LaNp2O8 (C2/m, No. 12) by ML-r²SCAN => net moment 0.065 μB/atom
BiMgGaS4 (Imma, No. 74) by ML-r²SCAN => net moment 0.000 μB/atom
Dy(CN2)F (Cmcm) by ML-r2SCAN+rVV10 (remark: 4f moments left out) => net moment 0.000 μB/atom
Co2P3O10 (P-1, No. 2) by ML-r2SCAN+U => net moment 0.002 μB/atom
K2MgBr4 (I4/mmm) by ML-r2SCAN+rVV10 => net moment 0.000 μB/atom
AgLiMg2Zn4Al2O10 (P-1, No. 2) by ML-r²SCAN => net moment 0.000 μB/atom
Cs2KCrH6 (Fm-3m) by ML-r2SCAN+U+rVV10 => net moment 0.000 μB/atom
Lu12Ni6Te (Im-3) by ML-r²SCAN => net moment 0.004 μB/atom
CsErHgTe3 (Cmcm) by ML-HSE06+D3 (remark: 4f moments left out) => net moment 0.000 μB/atom
Mn3NbZn8 (R3m, No. 160) by ML-r²SCAN => net moment 0.404 μB/atom
SrCa3Lu8O16 (Pmc21, No. 26) by ML-HSEsol => net moment 0.000 μB/atom
Ti2Ho5GaB2 (P4/mbm) by ML-r²SCAN (remark: 4f moments left out) => net moment 0.001 μB/atom
Sc4BiPTe2 (P2/m, No. 10) by ML-r2SCAN+rVV10 => net moment 0.000 μB/atom
CsBO2 (cesium metaborate) (R-3c, No. 167) by ML-r²SCAN => net moment 0.000 μB/atom
LiZr10Ge8W3Au6N22 (P1, No. 1) by ML-r²SCAN => net moment 0.000 μB/atom
Ga2Si2RuTe (R-3m, No. 166) by ML-r2SCAN+rVV10 => net moment 0.000 μB/atom
Ta5Ru4W10Au6 (P4/mmm, No. 123) by ML-r²SCAN => net moment 0.000 μB/atom
Th2CuTa10 (Pbam, No. 55) by ML-r²SCAN => net moment 0.000 μB/atom
Cu16Fe7MnGe8Se32 (Cm, No. 8) by ML-r²SCAN => net moment 0.007 μB/atom
MnPt3Sn4 (P63mc, No. 186) by ML-r²SCAN => net moment 0.001 μB/atom
NiV2O6 (nickel metavanadate) (C2/m, No. 12) by ML-r2SCAN+U => net moment 0.002 μB/atom
FeMn2La9 (P4/mmm, No. 123) by ML-r²SCAN => net moment 0.002 μB/atom
RaNi2O6 (Cmcm, No. 63) by ML-r2SCAN+U => net moment 0.001 μB/atom
NdAsSe (Pnma, No. 62) by ML-r²SCAN (remark: 4f moments left out) => net moment 0.000 μB/atom